These calculated values have been blurred a little, so none is exact

{"formula": "IGZO", "sg": "P2/m", "case": "hafnium–tungsten complex (Hf(In)–W(In)), an ordered alloy", "xc": "approximate HSE", "remark": "Hf_In–W_In(+4) may not be converged; W_In(+3) may not be converged", "pairing energy for Fermi level in the middle of the gap (energy cost of separating the pair) [eV]": -0.85}
{"formula": "monoclinic HfO2", "sg": "P21/c", "case": "Sn on Hf's site next to interstitial F", "xc": "approximate HSE", "remark": "Sn_Hf–F_i(+1) can rearrange into a lower defect; Sn_Hf–F_i(+1) is lower with its parts further apart; Sn_Hf–F_i can rearrange into a lower defect; F_i(+1) can rearrange into a lower defect; F_i can rearrange into a lower defect", "pairing energy for Fermi level at the host's own trapped hole's level (energy cost of separating the pair) [eV]": -0.04}
{"formula": "rhombohedral lanthanum aluminate", "case": "silicon–vacancy complex (Si(Al)–V(La))", "xc": "approximate HSE", "remark": "the host may rearrange around Si_Al–v_La(0)", "pairing energy for (Si(Al)–V(La))⁰ formed from Si(Al)⁺ + V(La)⁻ (energy cost of separating the pair) [eV]": -0.06}
{"formula": "alpha-quartz germanium dioxide", "case": "fluorine–vacancy complex (F(O)–V(Ge))", "xc": "approximate HSE", "remark": "a lower state of F_O–v_Ge(+2) may be missing; F_O–v_Ge can rearrange into a lower defect; v_Ge can rearrange into a lower defect", "pairing energy for (F(O)–V(Ge))²⁺ formed from F(O)⁺ + V(Ge)⁰ + h⁺ (energy cost of separating the pair) [eV]": 4.12}
{"formula": "zinc sulfide", "sg": "F-43m", "case": "bromine interstitial migration, zinc-blende, q = -1", "xc": "approximate r²SCAN", "3D migration barrier [eV]": 0.52}
{"formula": "indium phosphide", "case": "gold interstitial migration, q = +1", "xc": "approximate r²SCAN", "3D migration barrier [eV]": 0.91}
{"formula": "4H-silicon carbide", "case": "silicon vacancy", "xc": "approximate HSE", "remark": "v_Si(+1) can rearrange into a lower defect; v_Si can rearrange into a lower defect; at or just beyond a band edge in HSE06", "donor level (+/0) above Ev [eV]": 0.3}
{"formula": "α-alumina", "case": "calcium–titanium complex (Ca(Al)–Ti(Al))", "xc": "approximate HSE", "pairing energy for (Ca(Al)–Ti(Al))²⁻ formed from Ca(Al)⁻ + Ti(Al)⁻ (energy cost of separating the pair) [eV]": -0.56}
{"formula": "nickel monosilicide", "sg": "Pnma", "case": "nickel-vacancy-assisted migration of nickel-site copper, orthorhombic", "xc": "approximate r²SCAN", "migration barrier along [0 1 0] [eV]": 2.42}
{"formula": "silicon", "case": "platinum–antimony complex (Pt(Si)–Sb(Si))", "xc": "approximate HSE", "pairing energy for neutral pair from neutral constituents (energy cost of separating the pair) [eV]": 1.1}
{"formula": "CuAu-type In0.5Ga0.5As", "case": "tin–hydrogen complex (Sn(In)–H(i)), an ordered alloy", "xc": "approximate HSE", "pairing energy for (Sn(In)–H(i))⁰ formed from Sn(In)⁺ + H(i)⁺ + 2 e⁻ (energy cost of separating the pair) [eV]": 0.18}
{"formula": "rutile (titanium dioxide)", "case": "gallium–hydrogen complex (Ga(Ti)–H(i))", "xc": "approximate HSE", "remark": "sensitive to the host's soft mode", "pairing energy for (Ga(Ti)–H(i))⁻ formed from Ga(Ti)⁻ + H(i)⁰ (energy cost of separating the pair) [eV]": -0.68}
{"formula": "hafnon (hafnium silicate)", "case": "fluorine–nitrogen complex (F(O)–N(O))", "xc": "approximate HSE", "donor level (+/0) above Ev [eV]": 1.93}
{"formula": "cubic yttrium oxide", "case": "nitrogen–vacancy complex (N(O)–V(O))", "xc": "approximate HSE", "double acceptor level (−/2−) above Ev [eV]": 5.76}
{"formula": "beta-Ga2O3", "sg": "C2/m", "case": "Ca on Ga's site", "xc": "approximate HSE", "acceptor level (0/−) above Ev [eV]": 0.62}
{"formula": "Si2N2O", "sg": "Cmc21", "case": "Al on Si's site", "xc": "approximate HSE", "acceptor level (0/−) below Ec [eV]": 5.78}
{"formula": "magnesium oxide", "case": "gallium–vacancy complex (Ga(Mg)–V(Mg))", "xc": "approximate HSE", "donor level (+/0) above Ev [eV]": 0.38}
{"formula": "zirconia", "sg": "P42/nmc", "case": "oxygen-vacancy-assisted migration of oxygen-site fluorine, tetragonal, q = +3", "xc": "approximate r²SCAN", "remark": "The guest and the vacancy have formal charges of one sign, so they may repel, and be kept together only by the definition", "migration energy barrier Em parallel to the (0 0 1) plane [eV]": 0.88}
{"formula": "germanium", "case": "carbon–phosphorus complex (C(Ge)–P(Ge))", "xc": "approximate HSE", "acceptor level (0/−) above Ev [eV]": 0.99}
{"formula": "hexagonal boron nitride", "case": "carbon–carbon complex (C(B)–C(B))", "xc": "approximate HSE", "donor level (+/0) above Ev [eV]": 3.65}
{"formula": "alpha-quartz SiO2", "sg": "P3221", "case": "Mg on Si's site next to Zr on Si's site", "xc": "approximate HSE", "pairing energy for Fermi level at the conduction band minimum (energy cost of separating the pair) [eV]": -0.32}
{"formula": "carbon", "sg": "Fd-3m", "case": "gold interstitial migration, diamond-cubic, q = -1", "xc": "approximate r²SCAN", "3D migration barrier [eV]": 7.69}
{"formula": "La2O3", "sg": "P-3m1", "case": "Sn migration by the vacancy mechanism, hexagonal, on La's site, paired with a vacancy of La, charge -2", "xc": "approximate HSE", "migration energy barrier Em parallel to the (0 0 1) plane [eV]": 1.45}
{"formula": "cubic BAs", "sg": "F-43m", "case": "Be on B's site next to interstitial H", "xc": "approximate HSE", "pairing energy for neutral pair from neutral constituents (energy cost of separating the pair) [eV]": 1.69}